# Neural-network predictions for materials that may not exist

We ran ML-r²SCAN+rVV10 on Sc2PbSe4 (No. 12) and found that its elastic tensor component C13 is 34 GPa.
When Er5Se2S3O15F5 (Cc) is calculated with ML-DFT (r2SCAN), the elastic tensor component C13 is 51 GPa.
We ran ML-r²SCAN+U on CaNi2WO6 (Pnnm) and found that its elastic tensor component C13 is 92 GPa.
When NiBi2 (No. 14) is calculated with ML-DFT (r2SCAN), the elastic tensor component C13 is 45 GPa.
We ran ML-DFT (r2SCAN) on CaPd2Ag4 (I4/mmm) and found that its elastic tensor component C13 is 67 GPa.
When Ba4Se3Te (No. 65) is calculated with ML-r²SCAN+rVV10, the elastic tensor component C13 is 28 GPa.
We ran ML-DFT (r2SCAN) on Sc20Al3Zn2Ga3Ir2C10 (P-6m2) and found that its elastic tensor component C13 is 53 GPa.
We ran ML-r²SCAN+U on GeAlO(PO4) (No. 14) and found that its elastic tensor component C13 is 23 GPa.
When K2ZnSnO4 (No. 82) is calculated with ML-DFT (r2SCAN), the elastic tensor component C13 is 47 GPa.
We ran ML-DFT (r2SCAN) on La2O2F (No. 15) and found that its elastic tensor component C13 is 65 GPa.
When Ti4CuNi10RuRh4 (No. 6) is calculated with ML-DFT (r2SCAN), the elastic tensor component C13 is 159 GPa.
We ran ML-DFT (r2SCAN) on Ba3Ga2O6 (No. 2) and found that its elastic tensor component C13 is 44 GPa.
When Mo5GeB2 (No. 140) is calculated with ML-DFT (r2SCAN), the elastic tensor component C13 is 193 GPa.
When SrNiGe2O6 (R-3) is calculated with ML-DFT (r2SCAN), the elastic tensor component C13 is 53 GPa.
We ran ML-DFT (r2SCAN) on Ba3Ca3Eu3In7Ga2Pd3 (No. 139) and found that its elastic tensor component C13 is 26 GPa.
We ran ML-DFT (r2SCAN) on MgIrCu4 (No. 140) and found that its elastic tensor component C13 is 111 GPa.
When Hf2TaGa3SnS2 (No. 25) is calculated with ML-DFT (r2SCAN), the elastic tensor component C13 is 66 GPa.
When Y4FeAg3 (No. 123) is calculated with ML-DFT (r2SCAN), the elastic tensor component C13 is 54 GPa.
When SrAg2SiSe4 (No. 23) is calculated with ML-r²SCAN+rVV10, the elastic tensor component C13 is 34 GPa.
When LaSr3Ga4 (No. 123) is calculated with ML-DFT (r2SCAN), the elastic tensor component C13 is 29 GPa.
We ran ML-DFT (r2SCAN) on ReMoPt6Au2 (No. 166) and found that its elastic tensor component C13 is 177 GPa.
When Zr3Mn8Zn (P3m1) is calculated with ML-DFT (r2SCAN), the elastic tensor component C13 is 30 GPa.
When Sb(O2)F (No. 20) is calculated with ML-DFT (r2SCAN), the elastic tensor component C13 is 54 GPa.
We ran ML-r²SCAN+rVV10 on C4H2KV3O (No. 14) and found that its elastic tensor component C13 is 30 GPa.